Surrogate-model predictions

formula	symmetry	case	functional	remark	result
HfO2	Pca21	Cr migration by the interstitial mechanism, polar orthorhombic, charge +1	ML-estimated hybrid DFT (HSE06)	-	migration barrier 2.69 eV
monoclinic ZrO2	P21/c	La on Zr's site next to Li on Zr's site	ML-predicted hybrid DFT (HSE06)	-	binding energy of the complex (La_Zr (q = 0) + Li_Zr (q = +1) → (La_Zr-Li_Zr) (q = +1), energy released on pairing) 1.3 eV
YOF	R-3m	Zr migration by the interstitial mechanism, rhombohedral, charge +2	estimated DFT (r2SCAN)	-	migration barrier 1.92 eV
ZrSiO4	I41/amd	Ga on Zr's site next to interstitial H	estimated hybrid DFT (HSE06)	shallow levels aren't counted	(1+/0) CTL above the VBM 0.26 eV
corundum Al2O3	-	Cr diffusing interstitially, q=+2	ML-DFT (r2SCAN)	-	migration barrier 3.62 eV
4H-SiC	-	W diffusing interstitially, q=+3	ML-predicted DFT (r2SCAN)	-	migration barrier 2.26 eV
diamond-cubic Ge	-	Ge-vacancy-assisted migration of Ge-site Sn, q=0	ML-predicted DFT (r2SCAN)	-	migration barrier 0.94 eV
β-Ga2O3	-	Y diffusing interstitially, q=+3	ML-DFT (r2SCAN)	-	migration barrier 1.13 eV
alpha-quartz SiO2	-	vanadium interstitial complexed with the Cu interstitial	estimated hybrid DFT (HSE06)	shallow levels aren't counted	(0/1-) CTL above the VBM 6.93 eV
rutile GeO2	P4_2/mnm, #136	Li_i-As_O associate	surrogate hybrid DFT (HSE06)	-	binding energy of the complex (Fermi level in the middle of the gap, energy released on pairing) 0.24 eV
zinc-blende CdTe	F-43m	F on Te's site next to N on Te's site	ML-estimated hybrid DFT (HSE06)	-	binding energy of the complex (neutral defects, energy released on pairing) 1.96 eV
beta-Si3N4	P6_3/m, #176	S_N-Ba_Si associate	ML-hybrid DFT (HSE06)	shallow levels aren't counted	(0/1-) CTL above the VBM 1.97 eV
diamond cubic Si	Fd-3m, #227	Cu_i-Cl_i associate	surrogate hybrid DFT (HSE06)	shallow levels aren't counted	(2+/1+) CTL above the VBM 0.47 eV
zinc-blende GaAs	-	Si_Ga-Nb_Ga associate	ML-estimated hybrid DFT (HSE06)	-	binding energy of the complex (neutral defects, energy released on pairing) 0.09 eV
anatase (TiO2)	-	C_Ti-Be_Ti associate	estimated hybrid DFT (HSE06)	shallow levels aren't counted	(1+/0) CTL above the VBM 0.91 eV
monoclinic ordered Hf0.5Zr0.5O2	Pc, #7	Hf_O-Al_Zr associate, ordered alloy structure	ML-hybrid DFT (HSE06)	-	binding energy of the complex (Al_Zr (q = -1) + Hf_O (q = -2) → (Al_Zr-Hf_O) (q = -3), energy released on pairing) 0.7 eV
cubic BAs	F-43m	Mg on B's site next to interstitial Be	surrogate hybrid DFT (HSE06)	shallow levels aren't counted	(0/1-) CTL above the VBM 0.18 eV
cubic In2O3	-	P_O-Ge_In associate	surrogate hybrid DFT (HSE06)	shallow levels aren't counted	(2+/0) CTL above the VBM 1.89 eV
2H-WSe2	-	Fe_i-S_Se associate	ML-estimated hybrid DFT (HSE06)	-	binding energy of the complex (S_Se (q = 0) + Fe_i (q = 0) → (S_Se-Fe_i) (q = 0), energy released on pairing) 0.05 eV
hexagonal BN	-	Co diffusing interstitially, q=+2	ML-estimated DFT (r2SCAN)	-	migration barrier 0.44 eV
cubic Cu2O	Pn-3m, #224	F_i-La_Cu associate	ML-estimated hybrid DFT (HSE06)	-	binding energy of the complex (Fermi level in the middle of the gap, energy released on pairing) 1.56 eV
bixbyite Sc2O3	-	S diffusing interstitially, q=+2	estimated hybrid DFT (HSE06)	-	migration barrier 1.65 eV
C54 TiSi2	-	Si-vacancy-assisted migration of Si-site S	ML-predicted DFT (r2SCAN)	-	migration barrier 0.97 eV
cubic CaF2	-	Cr_i-Ge_Ca associate	estimated hybrid DFT (HSE06)	shallow levels aren't counted	(1-/2-) CTL above the VBM 7.68 eV